Machine-learning estimates for materials that may not exist (not calculations):

* ordered CdSe0.25S0.75 (R3m, rhombohedral), As(Se) center: ML-DFT-HSE06 (remark: further charges may be stable) transition level above valence band (0/-1) 0.87 eV
* BaSr2Ag2Ge2 (R-3m, rhombohedral): ML-DFT-r2SCAN shear modulus 21.1 GPa
* LaLuSc3Sb3O15 (P-1): ML-DFT-r2SCAN hole mass 4.4 m_e
* Gd3Cu5TeSO10 (Ia-3, cubic): ML-r²SCAN+U+rVV10 predicted band gap 0.68 eV
* Sc2O3 (Pmma), interstitial Sc, in the growth that favours it most: ML-r²SCAN with HSE06 band edges (remark: further charges may be stable) formation energy with Fermi level in mid gap -1.79 eV
* argon (111) on ScAl3C3 (0001): ML-r²SCAN+rVV10 with HSE06 band edges valence offset (film less substrate) -7.25 eV
* In2Sn2SeI2Cl (P-1): ML-r²SCAN+rVV10 mean electron effective mass 0.33 electron masses
* amorphous HfO2–ZrO2–La2O3 (61.3 mol% HfO2, 31.2 mol% ZrO2, 7.5 mol% La2O3): ML-r²SCAN+rVV10 (remark: a learned potential made the glass) density 7.83 g/cm³